ML estimates for possibly hypothetical materials.

compound & space group & functional & phonon free energy at 298 K [meV atom⁻¹] \\
\hline
rhombohedral SrCoO$_2$ & R$\bar{3}$m, rhombohedral & ML-r2SCAN+U & 13 \\
LuIn3As4O16 & C2221 & ML-DFT (r2SCAN) & 45 \\
trigonal BaPtWO$_6$ & P312, trigonal & ML-DFT (r2SCAN) & 31 \\
tetragonal Mn$_3$Zn$_2$Ni$_3$ & P$\bar{4}$2m, tetragonal & ML-DFT (r2SCAN) & -11 \\